Machine-learning estimates, not calculations

## monoclinic HfO2 (space group P21/c), first-neighbour pair formed by Ni substituting for Hf and interstitial O
ML-predicted HSE06 results
remark: shallow levels aren't counted
transition level above valence band (+1/0): 1.05 eV

## beta-Si3N4, nearest-neighbor pair of a manganese interstitial and a C_Si substitution
ML-HSE06 results
remark: shallow levels aren't counted
position of the +1/0 level above the VBM: 2.8 eV

## 4H-SiC, B on Si's site next to Zr on Si's site
ML-predicted HSE06 results
remark: shallow levels aren't counted
0/-1 thermodynamic level (from VBM): 0.47 eV

## HfZrO4 (space group Pc), B at a site normally held by Hf paired with the Ca_Hf substitutional defect at nearest-neighbour distance, an ordered alloy
surrogate HSE06 results
remark: shallow levels aren't counted
transition level above valence band (+1/0): 0.84 eV

## bixbyite Y2O3, C_Y-Mo_Y complex
ML-predicted HSE06 results
remark: shallow levels aren't counted
transition level for +2/0 relative to the VBM: 3.75 eV

## orthorhombic Si2N2O, interstitial potassium beside a P_Si substitution
ML-predicted HSE06 results
remark: shallow levels aren't counted
0/-2 thermodynamic level (from VBM): 5.18 eV

## wurtzite AlN (space group P63mc), one Sn atom in place of a host Al atom and I occupying one N site on neighbouring sites
ML-HSE06 results
remark: shallow levels aren't counted
0/-1 charge-state transition energy above the VBM: 4.9 eV

## hexagonal La2O3, Br on the O site paired with Si on the La site
ML-estimated HSE06 results
remark: shallow levels aren't counted
ε(+2/0) referenced to the valence band edge: 4.45 eV

## diamond-cubic Ge (space group Fd-3m), single Sn atom replacing Ge and an interstitial Ge atom side by side
surrogate HSE06 results
remark: shallow levels aren't counted
thermodynamic +2/0 level above the valence band: 0.46 eV

## corundum (Al2O3), Cu atom at an interstitial site beside a C_i interstitial
surrogate HSE06 results
remark: shallow levels aren't counted
ε(+1/0) referenced to the valence band edge: 4.65 eV

## zinc-blende AlAs (space group F-43m), chromium interstitial next to interstitial lithium
surrogate HSE06 results
remark: shallow levels aren't counted
thermodynamic +3/+2 level above the valence band: 0.01 eV

## wurtzite GaN (space group P63mc), 1NN complex of the V_Ga defect with Hf at a site normally held by Ga
ML-HSE06 results
remark: shallow levels aren't counted
transition level above valence band (0/-1): 1.38 eV

## SiGe, ordered as zinc blende (the real alloy is random), F_i-Na_i pair
ML-HSE06 results
remark: shallow levels aren't counted
ε(+2/0) − E_V: 0.07 eV

## zircon-type ZrSiO4, Li_Si-Li_Si complex
ML-HSE06 results
remark: shallow levels aren't counted
thermodynamic -2/-4 level above the valence band: 3.08 eV

## c-BAs, complex of a N atom occupying an As site and a vacant As site
surrogate HSE06 results
remark: shallow levels aren't counted
transition level above valence band (0/-1): 1.14 eV

## c-Si, Te on the Si site next to a Li_i interstitial
surrogate HSE06 results
remark: shallow levels aren't counted
transition level above valence band (+2/+1): 0.34 eV

## rhombohedral LaAlO3, complex of In in place of one La atom and a Fe interstitial
surrogate HSE06 results
remark: shallow levels aren't counted
transition level above valence band (+1/0): 3.97 eV

## c-BN, As on the N sublattice paired with substitutional Zr on the B site at nearest-neighbour distance
ML-predicted HSE06 results
remark: shallow levels aren't counted
ε(+1/0) referenced to the valence band edge: 4.31 eV

## bixbyite In2O3 (space group Ia-3), H atom at an interstitial site beside Te at an O site
estimated HSE06 results
remark: shallow levels aren't counted
position of the +7/+5 level above the VBM: 0.31 eV

## tetragonal SrTiO3, La at a site normally held by Sr with the Co interstitial as its nearest neighbour
ML-HSE06 results
remark: shallow levels aren't counted
+4/+3 level, VBM-referenced: 0.94 eV

## zircon-type HfSiO4, extra, interstitial sodium atom beside substitutional gallium on the hafnium sublattice
estimated HSE06 results
remark: shallow levels aren't counted
E(+1/0) − E_VBM: 0.31 eV

## 2H-MoS2 (space group P63/mmc), Na substituting for Mo adjacent to a single F interstitial
ML-HSE06 results
remark: shallow levels aren't counted
transition level above valence band (-1/-2): 0.35 eV

## MgO (space group Fm-3m), single Sn atom replacing Mg and C on the O sublattice on neighbouring sites
surrogate HSE06 results
remark: shallow levels aren't counted
+4/+2 charge-state transition energy above the VBM: 1.36 eV

## alpha-quartz GeO2, nearest-neighbour pair of the Be-on-Ge substitution and Hf at a site normally held by Ge
estimated HSE06 results
remark: shallow levels aren't counted
-1/-2 thermodynamic level (from VBM): 3.05 eV